# Properties predicted by machine learning for possibly hypothetical materials (not simulated directly)

[ML-r2SCAN+rVV10] melt-quenched amorphous Zr27.3Ta5.2O67.5 (remark: a learned potential made the glass): volumetric mass density = 6.02 g/cc
[ML-r2SCAN+rVV10] amorphous P73Pb27 oxynitride with 36% N (remark: a learned potential made the glass): volumetric mass density = 4.49 g/cc
[ML-r2SCAN+rVV10] amorphous Ti56Ta31Al13 oxide (remark: a learned potential made the glass): volumetric mass density = 5.31 g/cc
[ML-r2SCAN+rVV10] amorphous Ge20P6Se45S29 (remark: a learned potential made the glass): volumetric mass density = 3.44 g/cc
[ML-r2SCAN+rVV10] melt-quenched amorphous Ga27.7Zr11.3O54.9N6.1 (remark: a learned potential made the glass): volumetric mass density = 5.28 g/cc
[ML-r2SCAN+rVV10] melt-quenched amorphous arsenic-antimony (74 at.% As and 26 at.% Sb) (remark: a learned potential made the glass): volumetric mass density = 5.34 g/cc
[ML-r2SCAN+rVV10] melt-quenched amorphous arsenic-tellurium-selenium (8 at.% As, 80 at.% Te and 12 at.% Se) (remark: a learned potential made the glass): volumetric mass density = 5.55 g/cc
[ML-r2SCAN meta-GGA] amorphous Co63Ti22B15 (remark: a learned potential made the glass): volumetric mass density = 7.42 g/cc
[ML-r2SCAN meta-GGA] amorphous iron-iridium-silicon (78 at.% Fe, 19 at.% Ir and 3 at.% Si) (remark: a learned potential made the glass): volumetric mass density = 10.25 g/cc
[ML-r2SCAN+rVV10] melt-quenched amorphous Si21.2Al9.2P3.8O65.8 (remark: a learned potential made the glass): volumetric mass density = 2.34 g/cc
[ML-r2SCAN+rVV10] melt-quenched amorphous germanium-arsenic-tellurium-selenium (25 at.% Ge, 8 at.% As, 46 at.% Te and 21 at.% Se) (remark: a learned potential made the glass): volumetric mass density = 5.04 g/cc
[ML-r2SCAN+rVV10] amorphous Se53W47 oxide (remark: a learned potential made the glass): volumetric mass density = 5.10 g/cc